Calculated results with some random noise added

We ran approximate DFT-HSE06 on the H_i–N_O center in cubic Y2O3 and found that its transition level above valence band (0/-2) is 4.81 eV.